Approximate values: calculated results with some random noise added.

With exchange and correlation described by approximate r2SCAN+rVV10 with HSE06 band edges, the valence band offset of HfS<sub>3</sub> with respect to ZrNBr for 1L-ZrNBr/1L-HfS<sub>3</sub> (remark: this method failed a lab check: barrier for holes) is 0.25 eV.
Here the segregation energy relative to bulk silicon for substitutional C on Ge or Si sites at the Si<sub>0.5</sub>Ge<sub>0.5</sub>/Si(110) interface (0.6×10¹⁴ cm⁻²) (remark: the alloy is an ordered stand-in) is given by approximate r²SCAN as -0.12 eV.
The predicted energy barrier for migration within the (0 0 1) plane for chromium interstitial migration in 4H-silicon carbide (No. 186, charge state 0) (remark: At the highest saddle the closed shell isn't the lowest electronic state; If the spin changes on the way, to 2 unpaired electrons, the barrier in r2SCAN in the smaller cell could be as low as 3.01 eV; If the spin changes on the way, to 4 unpaired electrons, the barrier in r2SCAN could be as low as 2.60 eV; If the spin changes on the way, to 4 unpaired electrons, the barrier in HSE06 could be as low as 2.50 eV), using approximate HSE06, is about 3.46 eV.
Approximate HSE06 binding energy E<sub>b</sub> for Sn<sub>Ga</sub> (q = +1) + Sn<sub>In</sub> (q = +1) → (Sn<sub>Ga</sub>-Sn<sub>In</sub>) (q = +2) (> 0 is attractive) for the tin–tin complex (Sn<sub>Ga</sub>–Sn<sub>In</sub>) in IGZO (InGaZnO<sub>4</sub>) (No. 10, atomically ordered alloy): -0.6 eV.
We consider the iridium Σ5(310) boundary with an interstitial phosphorus impurity at site #1, for which the approximate r2SCAN (Ansatz, on a learned potential's structure, mesh ang: 32) segregation energy normalised per defect is -2.69 eV.
Modelling diffusion of nickel-site palladium via nickel vacancies in orthorhombic nickel monosilicide (No. 62) with approximate r²SCAN, one finds that the maximum E<sub>saddle</sub> among steps that move the dopant is 1.8 eV.
At the approximate dielectric-dependent hybrid+SOC level, the conduction band offset of Ba<sub>0.5</sub>Sr<sub>0.5</sub>Sn<sub>0.75</sub>Ge<sub>0.25</sub>O<sub>3</sub> with respect to AgTaO<sub>3</sub> for AgTaO3/Ba0.5Sr0.5Sn0.75Ge0.25O3 on PrScO3(001) (remark: this method failed a lab check: barrier for electrons) is about -0.71 eV.
With approximate r2SCAN+rVV10 with HSE06 band edges, the conduction band offset of BiTeCl with respect to GaSe for 1L-BiTeCl/1L-GaSe is -2.3 eV.
At the approximate HSE06 level, the interfacial segregation energy relative to bulk GaN for the Al<sub>0.25</sub>Ga<sub>0.75</sub>N/GaN(0001) heterostructure with an interfacial N atom replaced by P (2.85×10¹⁴ cm⁻²) is about 0.03 eV.
With exchange and correlation described by approximate r²SCAN, the interfacial segregation energy relative to bulk Si<sub>0.75</sub>Ge<sub>0.25</sub> for the H interstitial at the interface between Si<sub>0.75</sub>Ge<sub>0.25</sub> and the Si(001) substrate (1.69×10¹⁴ cm⁻²) (remark: the alloy is an ordered stand-in) is -0.07 eV.
